Machine-learning estimates, not calculations

{"formula": "wurtzite ZnO", "case": "Ag on Zn's site next to Cu on Zn's site", "xc": "surrogate HSE06", "binding energy (positive if they attract) (between neutral defects) [eV]": 0.26}
{"formula": "monoclinic HfO2", "case": "one Si atom in place of a host O atom immediately neighbouring Ca substituting for Hf", "xc": "ML-HSE06", "fixed-charge binding energy for Ca_Hf(-2) + Si_O(+4) → Ca_Hf–Si_O(+2) [eV]": 2.78}
{"formula": "h-BN", "case": "Se replacing a N atom next to a Cl atom at an interstitial site", "xc": "ML-HSE06", "binding energy (positive if they attract) (Se_N(+1) + Cl_i(0) → Se_N–Cl_i(+1)) [eV]": 0.41}
{"formula": "diamond cubic Si", "sg": "Fd-3m", "case": "substitutional Se on the Si sublattice next to a Cr interstitial", "xc": "ML-estimated HSE06", "binding energy of the neutral pair [eV]": 0.98}
{"formula": "monoclinic ZrO2", "case": "Cl at an O site paired with W in place of one Zr atom", "xc": "ML-predicted HSE06", "binding energy of the complex formed via Cl_O(+3) + W_Zr(+2) → Cl_O–W_Zr(+5) [eV]": -0.9}
{"formula": "rutile SnO2", "sg": "P42/mnm", "case": "C-on-O substitution in the first coordination shell of Ca occupying one Sn site", "xc": "surrogate HSE06", "binding energy (positive if they attract) (Fermi level at the conduction band's bottom) [eV]": 1.38}
{"formula": "cubic Y2O3", "sg": "Ia-3", "case": "Ta-on-Y substitution in the first coordination shell of the Na interstitial", "xc": "estimated HSE06", "neutral binding energy [eV]": 0.64}
{"formula": "α-Al2O3", "case": "nearest-neighbour configuration of a single Cu interstitial and an interstitial H atom", "xc": "estimated HSE06", "neutral complex dissociation energy [eV]": 4.07}
{"formula": "wurtzite AlN", "sg": "P63mc", "case": "N atom at an interstitial site beside Ta in place of one Al atom", "xc": "ML-HSE06", "pair binding energy (Ta_Al(0) + N_i(-3) → Ta_Al–N_i(-3)) [eV]": 1.9}
{"formula": "cubic Sc2O3", "sg": "Ia-3", "case": "one N atom in place of a host O atom with Ga substituting for Sc as its nearest neighbour", "xc": "surrogate HSE06", "binding energy (attraction positive) for Ga_Sc(0) + N_O(+4) → Ga_Sc–N_O(+4) [eV]": 1.02}
{"formula": "alpha-quartz GeO2", "sg": "P3121", "case": "Ag_Ge-Ca_Ge complex", "xc": "estimated HSE06", "energy lowering upon pairing, Ag_Ge(-1) + Ca_Ge(-1) → Ag_Ge–Ca_Ge(-2) [eV]": 0.94}
{"formula": "α-quartz SiO2", "case": "substitutional C on the O site next to Fe substituting for Si", "xc": "ML-predicted HSE06", "binding energy (positive if they attract) (between neutral defects) [eV]": 2.6}
{"formula": "ZrSiO4", "sg": "I41/amd", "case": "lithium in place of one silicon atom paired with an iron atom at an interstitial site", "xc": "surrogate HSE06", "binding energy of the pair in charge state +3 [eV]": 2.06}
{"formula": "cubic GaAs", "case": "nearest-neighbor pair of a lithium interstitial and potassium on the gallium site", "xc": "estimated HSE06", "complex binding energy for total charge -1 [eV]": 0.85}
{"formula": "rhombohedral perovskite LaAlO3", "case": "nearest-neighbor pair of Sc in place of one Al atom and Ca in place of one La atom", "xc": "ML-HSE06", "energy released by the reaction Ca_La(0) + Sc_Al(+1) → Ca_La–Sc_Al(+1) [eV]": 0.44}
{"formula": "β-Ga2O3", "case": "Mg_Ga-Na_Ga pair", "xc": "surrogate HSE06", "binding energy of the pair in charge state -3 [eV]": -0.87}
{"formula": "zinc-blende ZnSe", "case": "substitutional Ca on the Zn site directly beside one Zn atom in place of a host Se atom", "xc": "estimated HSE06", "binding energy (positive if they attract) (Ca_Zn(0) + Zn_Se(+4) → Ca_Zn–Zn_Se(+4)) [eV]": 0.48}
{"formula": "tetragonal SrTiO3", "case": "chlorine interstitial paired with a Ni_i interstitial", "xc": "ML-HSE06", "charge-neutral pair binding energy [eV]": 0.6}
{"formula": "wurtzite GaN", "sg": "P63mc", "case": "complex of Ca on the Ga site and Se replacing a N atom", "xc": "surrogate HSE06", "binding energy, neutral complex from neutral partners [eV]": 3.11}
{"formula": "hafnon (HfSiO4)", "case": "extra Cu atom between lattice sites and Ag at a site normally held by Si on neighbouring sites", "xc": "ML-predicted HSE06", "stabilization energy of the pair in Ag_Si(-1) + Cu_i(+2) → Ag_Si–Cu_i(+1) [eV]": 1.94}
{"formula": "β-Si3N4", "sg": "P63/m", "case": "Se_N-Ti_Si complex", "xc": "estimated HSE06", "pair binding energy (Se_N(+1) + Ti_Si(0) → Se_N–Ti_Si(+1)) [eV]": 0.18}
{"formula": "HfZrO4", "sg": "Pc", "case": "Cu_Hf-Ga_Hf pair, an ordered alloy", "xc": "ML-HSE06", "binding energy (positive if they attract) (Cu_Hf(-3) + Ga_Hf(-1) → Cu_Hf–Ga_Hf(-4)) [eV]": -0.09}
{"formula": "bixbyite In2O3", "case": "interstitial C next to interstitial Na", "xc": "surrogate HSE06", "pair binding energy (C_i(+3) + Na_i(+1) → C_i–Na_i(+4)) [eV]": -0.89}
{"formula": "anatase TiO2", "sg": "I41/amd", "case": "Zr replacing a Ti atom paired with the O vacancy", "xc": "ML-predicted HSE06", "charge-conserving binding energy for Zr_Ti(0) + v_O(+2) → Zr_Ti–v_O(+2) [eV]": -0.21}